These calculated values have been blurred a little, so none is exact.

For the O-doped Ir Σ11(113) GB (interstitial site 1), the segregation energy per defect expected from approximate r²SCAN (VASP, on a learned potential's structure, cutoff ev: 450, mesh ang: 32) is -1.33 eV.
Here the binding energy Eb for neutral pair from neutral constituents (positive if bound) for B on Ga's site next to Sn on Ga's site in zinc-blende GaAs (F-43m) is given by approximate DFT-HSE06 as 0.2 eV.
Question: For In hopping between interstitial positions in α-quartz GeO₂ (P3₁21, no. 152, charge state +1) (remark: The lowest form's or the saddle's largest moves, in the smaller cell and then in HSE06, add up to over 0.8 Å, so HSE06's value is less sure), what is the upper bound to the energy barrier for migration in three dimensions in approximate DFT-r2SCAN? Answer: 1.82 eV.
Result for As for Si in the film (site 23, with 7 Ti and 2 Si as neighbours) at a contact of amorphous Ti0.50Si0.50 on Si, wide sample 7, approximate r²SCAN (VASP, relaxed, k points: 3) level, ΦBn shift: -0.03 eV.
For Al-site Ca paired with an Al vacancy in α-Al₂O₃ (remark: Ca_Al–v_Al(0) can rearrange into a lower defect; Ca_Al–v_Al can rearrange into a lower defect; v_Al can rearrange into a lower defect), the binding energy Eb for neutral pair from neutral constituents (positive if bound) expected from approximate DFT-HSE06 is about 1.7 eV.
Approximate r²SCAN+rVV10 with HSE06 band edges hole barrier from the bottom layer into the top layer for a vertical magnesium chloride/phosphorene heterostructure of monolayers (remark: this method failed a lab check: barrier for holes): 3.72 eV.
The approximate r²SCAN+rVV10 with HSE06 band edges result for the hole barrier from the bottom layer into the top layer of a vertical WSTe/Mo₀.₅W₀.₅S₂ heterostructure of monolayers (remark: this method failed a lab check: barrier for holes) is -1.52 eV.
For a system consisting of Ca on Al's site next to Zn on Al's site in alpha-Al2O3 (R-3c), the approximate DFT-HSE06 binding energy Eb for neutral pair from neutral constituents (positive if bound) is about 0.55 eV.
With exchange and correlation described by approximate DFT-r2SCAN, the interfacial segregation energy relative to bulk Si₀.₇₅Ge₀.₂₅ for the Si₀.₇₅Ge₀.₂₅/Si(001) heterojunction with Bi on an interfacial Ge or Si site (areal density 1.69 × 10¹⁴ cm⁻²) (remark: the alloy is an ordered stand-in) is 0.0 eV.
For a system consisting of Ga-site Mg paired with a Be interstitial defect in alpha-GaN, the approximate DFT-HSE06 binding energy Eb for neutral pair from neutral constituents (positive if bound) is about 4.49 eV.
The approximate DFT-r2SCAN number for the upper bound to the energy barrier for migration in three dimensions of diffusion of the S(O)-V(O) complex in wurtzite ZnO (P6₃mc, no. 186, charge state +2) is about 1.49 eV.
In approximate DFT-r2SCAN, the free energy of solute segregation to grain boundaries associated with the Au(Rh) alloy at 550 K is 0.2 eV.
In the case of B_Al or B_Ga at the Al₀.₅Ga₀.₅As/GaAs(001) interface (areal density 1.56 × 10¹⁴ cm⁻²), the change in the band discontinuities ΔEv and ΔEc (Al₀.₅Ga₀.₅As minus GaAs) from approximate DFT-r2SCAN is about 0.02 eV.
